Estimates, from a fitted model

For each compound: ML-estimated thermal conductivity k [W/(m K)]; ML-estimated energy of formation [eV/atom]; ML-estimated bulk modulus B [GPa]; ML-estimated volume per atom [Å³ per atom]
Ga6 Hg8 S21 Si2 = 0.70 -0.60 43.8 22.7
Al1 P2 = 8.5 -0.50 84 17.67
Cu0.45Ag0.5Tl0.1In0.9Te2 (space group I-42d, no. 122) = 1.29 -0.30 38.3 31.4
NaGa2AgO4 = 3.83 -1.79 110 12.58
K0.4Na0.6Ag2Se2 = 0.74 -0.52 38.4 23.6
Be0.2Zn0.8O = 13.7 -2.06 153 10.84
BiOsAl = 5.7 -0.01 121 20.8
Ba1 Cl2 O6 = 1.56 -0.89 26.7 16.24
CuB3H11 = 2.38 0.05 12.9 9.13
Pr2.97Pb0.03Fe5S12 = 2.14 -1.26 57 20.2
Rb1 Se1 = 0.84 -1.09 16.3 39.7
H12 Ta2 Zn1 = 10.0 0.08 42.4 8.03
Mn1 P1 Te3 = 3.39 -0.26 28.4 28.6
Be0.04Cd0.96S = 6.5 -0.78 62 24.4
Ga1 Ge7 = 17.7 0.01 68 21.9
As2 Ge1 Mn1 = 6.8 -0.18 57 22.3
Co1 Cs2 I6 Rb2 = 0.485 -1.35 10.8 45.6
CdSiH8O3.8Ag0.2F6 = 1.15 -1.82 27.8 9.94
ZnSiSb2 = 12.8 -0.06 59 27.0
As1 In3 Se3 = 1.50 -0.57 31.5 28.4
Cd6 P12 Sr11 (space group C2/m, no. 12) = 1.81 -1.00 50 26.6
Rb3B12F12I = 1.33 -1.99 18.8 15.62
V2PtO6 = 7.1 -1.87 100 11.39
Ce6 Ga1 Li1 Mn3 Si7 = 1.76 -0.70 78 20.6
Ir1 S3 Sr1 = 2.17 -1.14 83 19.88
Sb0.02Ni0.98 (space group Fm-3m, no. 225) = 110 -0.02 184 11.07
Cu1 S2 V1 = 1.65 -0.84 96 15.61
Ge8Cu = 21.8 0.05 70 19.52
Re3Te4Br (space group P-1) = 1.28 -0.26 25.8 27.1
I3 Pt1 = 1.31 -0.22 18.6 33.6
FeNO3 = 5.4 -0.79 62 11.39
As3 Ca4 Er1 O10 = 1.81 -2.69 68 14.88